Surrogate-model predictions

| Compound | Functional | Remark | Interfacial work of separation [J m⁻²] |
|---|---|---|---|
| Nd2O2Te(103) covered by Co2FeAl(110) | surrogate r2SCAN+rVV10 | this method failed a lab check: work of separation | 1.6 |
| Ta3Al2C(100) covered by TiSi2(001) (Cmcm) | surrogate r2SCAN+rVV10 | - | 3.5 |
| SiO2(101) (I-42d) covered by Si2N2O(010) | surrogate r2SCAN+rVV10 | - | 3.4 |
| Pnma Sb2S3(101) on Fm-3m MnSe(100) | surrogate r2SCAN+rVV10 | - | 0.6 |
| P6222 NbGe2(10-11) on R-3c Ga2O3(01-12) | surrogate r2SCAN+rVV10 | this method failed a lab check: work of separation | 1.5 |
| Fm-3m ThGe(100) on Pnma BaCeO3(001) | surrogate r2SCAN+rVV10 | this method failed a lab check: work of separation | 1.5 |
| BaF2(111) covered by Bi2Ir2O7(111) | surrogate r2SCAN+rVV10 | this method failed a lab check: work of separation | 0.9 |
| Be2C(111) covered by InS(010) | surrogate r2SCAN+rVV10 | - | 0.6 |
| Pm-3m TaIr3(100) on P63/mmc PtSn(10-11) | surrogate r2SCAN+rVV10 | - | 3.9 |
| VIr3(100) covered by Ti3AlC2(0001) | surrogate r2SCAN+rVV10 | - | 6.3 |
| I4/mmm Sr3Ti2O7(001) on I4/mmm SrO2(001) | surrogate r2SCAN+rVV10 | - | 0.6 |
| PbTe(111) covered by Mg(0001) | surrogate r2SCAN+rVV10 | this method failed a lab check: work of separation | 0.5 |
| Ag3PO4(110) covered by NdMg2(110) | surrogate r2SCAN+rVV10 | this method failed a lab check: work of separation | 3.3 |
| BaZnOS(010) covered by Pt2Si(100) | surrogate r2SCAN+rVV10 | this method failed a lab check: work of separation | 1.2 |
| cubic C(100) covered by Cu(100) | surrogate r2SCAN+rVV10 | this method failed a lab check: work of separation | 3.4 |
| BaNiO3(10-10) covered by ZrIr3(111) | surrogate r2SCAN+rVV10 | this method failed a lab check: work of separation | 1.7 |
| Tb2O2Te(101) covered by YGe3(010) | surrogate r2SCAN+rVV10 | this method failed a lab check: work of separation | 1.5 |
| ScB2(11-20) covered by TaAs2(20-1) | surrogate r2SCAN+rVV10 | - | 2.4 |
| Au(111) covered by ZrTe5(021) | surrogate r2SCAN+rVV10 | - | 0.8 |
| MnF2(100) covered by CaF2(110) | surrogate r2SCAN+rVV10 | - | 0.7 |
| TbMg(100) covered by Zr3AlN(001) | surrogate r2SCAN+rVV10 | - | 2.5 |
| Cr3C(001) covered by YbIn(100) | surrogate r2SCAN+rVV10 | - | 3.4 |
| Pbca ZnAs(010) on Pbam PbZrO3(011) | surrogate r2SCAN+rVV10 | - | 0.9 |
| Pb(100) covered by Ti2N(110) | surrogate r2SCAN+rVV10 | - | 2.6 |